Approximate values: calculated results with some random noise added.

With approximate DFT (r2SCAN), the grain boundary segregation energy per defect for the W Σ5(310) GB with Si_i (site 1) + C_i (site 3) is about -1.92 eV.
For a defect pair of oxygen on the nitrogen site and a nitrogen-site vacancy (ON–VN) in BN (#216) (remark: O_N–v_N can rearrange into a lower defect; v_N can rearrange into a lower defect), the approximate hybrid DFT (HSE06) E$_{b}$ (energy cost of separating the pair) for neutral defects is about 3.31 eV.
This section concerns tin sitting on gallium or indium sites where the In$_{0.25}$Ga$_{0.75}$As layer meets the underlying GaAs(001) (0.78×10¹⁴ per cm²), whose energy to transfer the dopant from the In$_{0.25}$Ga$_{0.75}$As interior to the interface in approximate DFT (r2SCAN) is 0.1 eV.
The (5+/6+) thermodynamic transition level above the valence band edge obtained with approximate hybrid DFT (HSE06) for a defect pair of nitrogen on the oxygen site and interstitial hydrogen (N$_\text{O}$–H$_\text{i}$) in A-La$_{2}$O$_{3}$ (remark: the host may rearrange around N_O–H_i(+6); N_O–H_i(+6) may not be converged; N_O–H_i(+5) may not be converged) is about 1.0 eV.
In the case of a defect pair of lanthanum on the hafnium site and tungsten on the hafnium site (LaHf–WHf) in baddeleyite-type HfO$_{2}$, the (0/+) thermodynamic transition level above the valence band edge from approximate DFT (r2SCAN) is about 2.30 eV.
The approximate hybrid DFT (HSE06) value of the migration barrier for 3D diffusion for manganese diffusing interstitially in diamond-cubic C (neutral, unpaired electrons: 1) (remark: If the spin changes on the way, to 3 unpaired electrons, the barrier in r2SCAN could be as low as 1.38 eV; If the spin changes on the way, to 3 unpaired electrons, the barrier in HSE06 could be as low as 0.82 eV) is about 1.09 eV.
Question: For the junction between AlAsSb (Sb content 93.75%) and In$_{0.875}$Ga$_{0.125}$As$_{0.875}$P$_{0.125}$, (110) orientation, at the in-plane lattice constant of InAs, what is the VBO (AlAs$_{0.0625}$Sb$_{0.9375}$ relative to In$_{0.875}$Ga$_{0.125}$As$_{0.875}$P$_{0.125}$) in approximate HSE06 with spin–orbit coupling? Answer: 0.3 eV.
What does approximate DFT (r2SCAN) give for the (2+/4+) thermodynamic transition level above the valence band edge of a defect pair of gallium on the magnesium site and nitrogen on the oxygen site (GaMg–NO) in rock-salt MgO (remark: Ga_Mg–N_O(+4) may not be converged)? -1.01 eV.
Here the migration barrier for 3D diffusion for Na migration by the interstitial mechanism in C (Fd-3m, diamond-cubic, charge +1) is given by approximate hybrid DFT (HSE06) as about 2.40 eV.
Approximate r2SCAN+rVV10 with HSE06 band edges | a SiO$_{2}$(101) (P4$_{3}$2$_{1}$2)/ZrMo$_{2}$O$_{8}$(001) stack | CBO (SiO$_{2}$ relative to ZrMo$_{2}$O$_{8}$) | 2.80 eV
With approximate DFT (r2SCAN), the migration energy in the (0 0 1) plane for silver diffusing interstitially in rhombohedral LiTaO$_{3}$ (+2 charge state, unpaired electrons: 1) is 1.9 eV.
With approximate PBE0, the E$_{b}$ (energy cost of separating the pair) for Sc$_\text{Hf}^{0}$ + Sr$_\text{Hf}^{0}$ → (Sc$_\text{Hf}$-Sr$_\text{Hf}$)$^{0}$ for a defect pair of scandium on the hafnium site and strontium on the hafnium site (ScHf–SrHf) in HfZrO$_{4}$ (#7, an ordered alloy) is about 0.97 eV.
The approximate hybrid DFT (HSE06) energy to transfer the dopant from the Si$_{0.75}$Ge$_{0.25}$ interior to the interface for an interfacial Tl_Ge or Tl_Si defect in the Si$_{0.75}$Ge$_{0.25}$/Si(110) heterostructure (1.19×10¹⁴ per cm²) (remark: the alloy is an ordered stand-in) is about 0.06 eV.
Approximate r2SCAN with HSE06 band edges | VGe2 on AlN(0001) (remark: this method failed its lab check) | barrier height Φ$_{Bn}$ | 2.6 eV
The approximate r2SCAN (Ansatz, on VASP's structure) data give the change in electron Schottky barrier height for the antimony dopant occupying silicon site 22 (surrounded by 7 Ti, 1 Ge and 1 Si) in the film of an a-Ti$_{0.50}$(Si,Ge)0.50-on-Si$_{0.5}$Ge$_{0.5}$ contact (wide sample 4) as -0.02 eV.
The ΔE$_{seg}$ (bulk reference) for S in a void of the film (site 1, with 2 Ti and 3 Si as neighbours) at a contact of amorphous Ti0.50Si0.50 on Si, sample 11, according to approximate r2SCAN (VASP, relaxed), is about -2.0 eV.
Modelling a tellurium divacancy (VTe–VTe) in sphalerite ZnTe (remark: v_Te–v_Te can rearrange into a lower defect) with approximate hybrid DFT (HSE06), one finds that the metastable (+/2+) thermodynamic transition level below the conduction band edge is 1.0 eV.
